Estimates for ideal, clean interfaces

With ML-predicted r²SCAN+rVV10, we obtain for the rhombohedral Ni3Se2 (10-11)/D8m W5Si3 (100) interface a work of separation W_sep of 1.94 J/m2. Calculations on the B2O3 (01−11)/Sb (0001) interface with ML-predicted r²SCAN+rVV10 (remark: this method failed a lab check: a work of adhesion's change between two substrates) yield a work of separation W_sep of 0.19 J/m2. With ML-predicted r²SCAN+rVV10, we obtain for the tetragonal Ta5Si3 (110)/tetragonal Mo5Si3 (110) interface a work of separation W_sep of 5.68 J/m2. Calculations on the cubic ScPt (110)/rutile-type IrO2 (100) interface with ML-predicted r²SCAN+rVV10 yield a work of separation W_sep of 4.68 J/m2. With ML-predicted r²SCAN+rVV10, we obtain for the CaSnO3 (001)/Os (0001) interface (remark: this method failed a lab check: a work of adhesion's change between two substrates) a work of separation W_sep of 2.07 J/m2. With ML-predicted r²SCAN+rVV10, we obtain for the AlB2-type ThNi2 (10-11)/orthorhombic MgSiN2 (010) interface (remark: this method failed a lab check: work of separation) a work of separation W_sep of 2.06 J/m2. With ML-predicted r²SCAN+rVV10, we obtain for the cubic CdTe (100)/hexagonal CdS (10-10) interface a work of separation W_sep of 0.46 J/m2. Calculations on the brookite-structured TiO2 (001)/NiAl (110) interface with ML-predicted r²SCAN+rVV10 (remark: this method failed a lab check: a work of adhesion's change between two substrates) yield a work of separation W_sep of 1.29 J/m2. Calculations on the PdSi (111)/Ti (0001) interface with ML-predicted r²SCAN+rVV10 (remark: this method has passed no lab check, and failed one on pairs that react) yield a work of separation W_sep of 4.06 J/m2. Calculations on Hf(0001) on IrO2(101) (rutile structure) with ML-predicted r²SCAN+rVV10 (remark: this method has passed no lab check, and failed one on pairs that react) yield a work of separation W_sep of 6.34 J/m2. With ML-predicted r²SCAN+rVV10, we obtain for the delafossite PtCoO2 (0001)/cubic Rb2S (111) interface (remark: this method failed a lab check: work of separation) a work of separation W_sep of 1.18 J/m2. Calculations on the cubic NdB6 (111)/cubic CsCl (110) interface with ML-predicted r²SCAN+rVV10 (remark: this method failed a lab check: work of separation) yield a work of separation W_sep of 0.38 J/m2.